# Output of a DFT surrogate for possibly hypothetical materials

crystal, space group, system, functional, remark, result
La2O2(SO4), C2/c, "fluorine dopant on an oxygen site, in the growth that favours it most", ML-r2SCAN with HSE06 band edges, further charges may be stable, defect formation energy E^f for a mid-gap Fermi level 0.6 eV
MnCrCo6Ir9Ru4, P21/m, -, ML-r²SCAN, -, ΔE_f 0.0 eV atom⁻¹
F-43m ScPdSb(100) on Pa-3 MgSe2(100), -, -, ML-r2SCAN+rVV10 with HSE06 band edges, -, valence band offset (film relative to the substrate) 1.7 eV
ZrScZn5Pt8, C2, -, ML-r²SCAN, -, ΔE_f -0.8 eV atom⁻¹
MgZn2S3 (magnesium zinc sulfide), Cmc21, "iodine in an interstitial position, in the growth that favours it most", ML-r2SCAN+rVV10 with HSE06 band edges, further charges may be stable, defect formation energy E^f for a mid-gap Fermi level 3.8 eV
C16H32N4O8S2, P-1, -, ML-r2SCAN+rVV10, -, effective mass of electrons 7 mₑ
amorphous Si0.63Al0.28Y0.09O0.907N0.605, -, -, an ML model of a learned potential, -, volumetric mass density 3.0 g/cc
RaRu2O6 (radium ruthenium oxide), P-31m, -, ML-r²SCAN, -, shear modulus 36 GPa
Zr5Rh4Zn, P4/mmm, -, ML-r²SCAN, -, estimated band gap E_g 0.0 eV
Ba-Pd-Ag compound BaPd3Ag9, C2/m, -, ML-r²SCAN, -, plasma frequency 4.7 eV
amorphous SiO2/HfO2 with an oxide layer of 75% Zr and 25% Sc, -, -, ML-r²SCAN, a learned potential made the glass; this method failed a lab check; the HfO2 is largely crystalline, V_t shift -0.09 V
V3Pt on In2AsP(110), -, -, ML-r2SCAN with HSE06 band edges, this method failed a lab check, electron barrier height 0.0 eV
crystalline Hf3V on amorphous HfO2 with 2 O/nm² between them, -, -, ML-r²SCAN, a learned potential made the glass, unrelaxed W_sep 3.9 J m-2
BeSi3/a-Al2O3 interface, -, -, ML-r²SCAN, a learned potential made the glass; this method failed a lab check, effective work function (EWF) 3.8 eV
AgFe2S3 (silver iron sulfide), P21/c, sulfur-on-silver antisite, ML-r2SCAN+rVV10 with HSE06 band edges, further charges may be stable, (0/1+) thermodynamic transition level above the valence band edge 0.7 eV
crystalline TiVC2 on amorphous ZrO2, -, -, ML-r²SCAN, a learned potential made the glass; this method failed a lab check, effective work function (EWF) 4.2 eV
Cs2CdGeTe4, I-42m, -, ML-r2SCAN and r2SCAN+rVV10, -, high-frequency dielectric constant ε_∞ 6.2
Ni3Hg2S2, R-3m, -, ML-r²SCAN, -, shear modulus 26 GPa
TiGeO4, Cmmm, (131) surface, ML-r2SCAN+rVV10, -, VBM depth below vacuum 7.7 eV
C2H6O6As2Pu, P21/c, "(100) surface, from the bulk band edges", ML-HSE, -, VBM depth below vacuum 6.8 eV
AlGaN2(0001)/TiZn2 interface, -, -, ML-r2SCAN with HSE06 band edges, this method failed a lab check, electron barrier height 0.9 eV
TiCu3P2 (titanium copper phosphide), P4/nmm, (100) slab, "ML-BEEF-vdW, on RPBE's structures", -, energy of adsorption E_ad of hydrogen at the BEEF-vdW level -0.4 eV
MgRuSi2 (magnesium ruthenium silicide), Cmcm, -, ML-r²SCAN, -, estimated band gap E_g 0.0 eV
Tl10H12WCl8O20, P-1, -, ML-HSE, -, estimated band gap E_g 2.9 eV